ML estimates for known or invented materials:

[ML-r²SCAN] Pt2CuZn [P4/mmm], (101) surface: work function Φ = 4.87 eV
[ML-r²SCAN] Ca6Hf10Ta5Zn12 [P-4m2], (112)-oriented surface: work function Φ = 3.47 eV
[ML-GGA-PBEsol] DyNZn [Pnma], (100)-oriented surface: work function Φ = 3.28 eV
[ML-r²SCAN] CaMn2In2 [I4/mmm], (301)-oriented surface: work function Φ = 3.81 eV